A fitted model's guesses for known or invented materials (not simulated directly):

FeSiSe (space group P21/c) by ML-DFT (r2SCAN) => electronic permittivity 20.4
Rb2AuBrF8 (110) (space group Immm), from the bulk band edges by ML-DFT (r2SCAN) => ionization potential 7.46 eV
BaCaLa2Te2P2 (space group Cm) by ML-hybrid DFT (HSE06) => electronic permittivity 7.93
CsYBeTe3 (space group Cmcm) by ML-hybrid DFT (HSE06) => estimated band gap 2.03 eV
Zn2(SO3)F2 (space group Pnma), absolute temperature 300 K by ML-DFT (r2SCAN) => isotopically pure lattice thermal conductivity 2.33 W/(m K)
RbGaCr2O8 (space group C2/m), hydrogen in an interstitial position by ML-r2SCAN with HSE06 band edges (remark: further charges may be stable) => transition level above valence band (+1/0) 2.23 eV
BTe (space group Cmmm), nickel-on-boron substitution by an ML model of the study of a defect (r2SCAN+rVV10, against HSE06's band edges, with one trapped carrier's self-interaction removed) (remark: further charges may be stable) => defect's formation energy in mid-gap, under the growth that favours it 1.55 eV
Ti4Ta2Nb (space group P-1) by ML-DFT (r2SCAN) => estimated band gap 0.00 eV
Zr6Sc2Sn2Os4Pd (space group Pmmm) by ML-r2SCAN+rVV10 => shear modulus 68 GPa
Ca3La4Mg9Sb12 (space group P63/mmc) by ML-r2SCAN+rVV10 => hole mass 0.40 m_e
Nb(100) [Im-3m]/CsHgF3(100) [Pm-3m] stack by ML-r2SCAN+rVV10 with HSE06 band edges (remark: this method failed a lab check) => electron barrier -0.25 eV
Ra2MgPuO6 (space group Fm-3m) by ML-r2SCAN+U => mean electron effective mass 23.2 electron masses
TlBaPS4 (space group P21/m) by ML-r2SCAN+rVV10 => shear modulus 10.2 GPa
CuAs3P3Ru (space group C2/c) by ML-r2SCAN+rVV10 => shear modulus 72 GPa
CaBiTlH6 (space group P-31c) by ML-r2SCAN+rVV10 => mean electron effective mass 0.38 electron masses
Sr5Ti3Ru2O15 (space group P-3m1) by ML-DFT (r2SCAN) => shear modulus 101 GPa
Se3H7CoNO7 (space group P212121) by ML-r2SCAN+U+rVV10 => hole mass 12.9 m_e
AuCu3 in contact with AlGaN2(0001) by ML-DFT (r2SCAN) => interface energy 1.46 J/m²
Ag12Ni6Si (space group Im-3) by ML-DFT (r2SCAN) => bulk modulus 126 GPa
CdSiN2 (110) (space group Pna21), from the bulk band edges by ML-hybrid DFT (HSE06) => ionization potential 5.59 eV
HgS (space group P3221), platinum-on-mercury substitution, at the allowed chemical potentials that minimize its formation energy by ML-r2SCAN+rVV10 with HSE06 band edges (remark: further charges may be stable) => formation energy with Fermi level in mid gap 1.12 eV
ScAsO4 (space group I41/amd), temperature: 300 by ML-DFT (r2SCAN) => mean lattice thermal conductivity with one isotope of each element at 300 K by the Boltzmann equation in r2SCAN 9.7 W/(m K)
TiCr8 (space group I4/mmm), (114) surface by ML-RPBE => adsorption energy of O by RPBE -2.21 eV
Al3RhSeO5F8 (space group P3) by ML-DFT (r2SCAN) => mean electron effective mass 5.8 electron masses
VIr2Ta3 (space group P4/mmm) by ML-DFT (r2SCAN) => shear modulus 90 GPa
Ti(Fe) alloy at 450 K by ML-DFT (r2SCAN) => free energy of segregation to grain boundaries -0.39 eV
BL TaOBr2 by ML-r2SCAN+rVV10 (remark: this method failed a lab check) => work of separation 0.234 J/m²
NaCl-type KH (111), from the bulk band edges by ML-hybrid DFT (HSE06) => ionization potential 3.95 eV
YH2 (space group Fm-3m) by ML-DFT (r2SCAN) => resistivity at 300 K 15.8 μΩ cm
NaCuZnIn2Te5 (space group P212121) by ML-DFT (r2SCAN) => bulk modulus 35.0 GPa
non-crystalline Ge26Sb27Se23Te24 by ML-r2SCAN with HSE06's shift (remark: a learned potential made the glass; this method failed a lab check) => estimated Tauc gap 0.55 eV
KBS3 (space group P21/c), boron vacancy defect by ML-hybrid DFT (HSE06) (remark: further charges may be stable) => transition level above valence band (+1/0) 0.79 eV